* MnCsIO6 [P312]: ML-r2SCAN shifted to the HSE06 gap birefringence at long wavelengths 0.138
* Ba3Cu9Zn2 [Immm]: ML-r2SCAN lowest plasmon 9.1 eV
* In2Hf4N5 [R-3m]: ML-r2SCAN density 10.9 g/cm³
* PtRhFeCr [I-4m2]: ML-r2SCAN interband ε2 (2 eV) 35.6
* Ag2V2Y [I4/mmm]: ML-r2SCAN absorption of a small sphere in water (700 to 1350 nm) 4.96 μm²/μm³
* MoCaS4 [I41/a]: ML-r2SCAN shifted to the HSE06 gap birefringence at long wavelengths 0.096
* gadolinium tantalate [C2/c]: ML-r2SCAN mean longitudinal polar phonon 67.0 meV
* Ti9Ge17O52 [P2/m]: ML-r2SCAN shifted to the HSE06 gap predicted onset above band gap 0.600 eV
* InTiSbO6 [P-31c]: ML-r2SCAN + SOC conduction spin splitting 0.0 meV
* SrGe in contact with GaN(0001): ML-r2SCAN with HSE06 band edges (remark: this method failed a lab check) hole barrier 2.89 eV
* SnCr2CdO6 [R3]: ML-HSE06 reflectance below the gap 0.134
* C13H11ClTe5 [P-1]: ML-r2SCAN+rVV10 shifted to the HSE06 gap refractive index at long wavelengths 2.46
* Na2GaInO4 [I-4]: ML-r2SCAN shifted to the HSE06 gap direct absorption at 589 nm 0.0 per μm
* FeLi2O3H [P4/nmm]: ML-r2SCAN+U and HSE06 birefringence 0.107
* Ti6BC5 [C2/m]: ML-r2SCAN plasmonic quality −ε1/ε2 at 633 nm 0.00
* NaZnN [F-43m]: ML-r2SCAN r2SCAN gap without the coupling 0.55 eV